Neural-network predictions (not simulated directly).

Q: What does ML-r2SCAN+rVV10 with HSE06 band edges give for monolayer WSi2N4 on TaS2 (remark: this method failed a lab check)?
A: The n-type SBH is 2.4 eV.

Task: estimate the ML-r2SCAN+rVV10 with HSE06 band edges result for ML α-In2Se3 (octahedral In down)/Ir(111) (remark: this method failed a lab check).
Answer: n-type SBH -0.3 eV

Q: What does ML-r2SCAN+rVV10 with HSE06 band edges give for ML WS2/Mo(110) (remark: this method failed a lab check)?
A: The n-type SBH is 0.8 eV.

Task: estimate the ML-r2SCAN+rVV10 with HSE06 band edges result for ML PdSe2/Ni(111) (remark: this method failed a lab check).
Answer: n-type SBH 1.0 eV

Q: What does ML-r2SCAN+rVV10 with HSE06 band edges give for ML WSi2N4/Mo(111) (remark: this method failed a lab check)?
A: The n-type SBH is 0.3 eV.

Task: estimate the ML-r2SCAN+rVV10 with HSE06 band edges result for ML ZrS3/Ta(111) (remark: this method failed a lab check).
Answer: n-type SBH 0.0 eV

Task: estimate the ML-r2SCAN+rVV10 with HSE06 band edges result for ML MoSe2/Sc(0001) (remark: this method failed a lab check).
Answer: n-type SBH 0.7 eV

Q: What does ML-r2SCAN+rVV10 with HSE06 band edges give for monolayer PbI2 on Pb(111) (remark: this method failed a lab check)?
A: The n-type SBH is -0.3 eV.

Q: What does ML-r2SCAN+rVV10 with HSE06 band edges give for monolayer MoSSe (S side down) on TiTe2 (remark: this method failed a lab check)?
A: The n-type SBH is 0.6 eV.

Task: estimate the ML-r2SCAN+rVV10 with HSE06 band edges result for ML h-BN/As(0001) (remark: this method failed a lab check).
Answer: n-type SBH 3.3 eV

Task: estimate the ML-r2SCAN+rVV10 with HSE06 band edges result for monolayer phosphorene on Ni(100) (remark: this method failed a lab check).
Answer: n-type SBH 0.5 eV

Q: What does ML-r2SCAN+rVV10 with HSE06 band edges give for monolayer PdSe2 on NbC(100) (remark: this method failed a lab check)?
A: The n-type SBH is 0.7 eV.